Learned estimates of DFT results for known or invented materials

[ML-DFT (r2SCAN)] Zn4Ir7Ge6 in Im-3m: bare plasma frequency ωpl = 2.9 eV